Zn15SnTe14Se2 in I-43m
functional: ML-r2SCAN
electronic part of the relative permittivity at the r²SCAN level: 8

Dy contact on SiGe(110)
functional: ML-r2SCAN
specific interface energy γi: -2.5 J m⁻²

VSrHO2 in P4/mmm, no. 123
functional: ML-HSE06
electronic part of the relative permittivity (εel): 4.9

V11Sc3C12 in C2/m, no. 12
functional: ML-r2SCAN
unscreened plasma frequency: 2.5 eV